ML estimates for known or invented materials:

When monoclinic CuTa₂S₄ (P2₁/m) is calculated with ML-r2SCAN+rVV10, the cohesive energy is 5.76 eV/atom.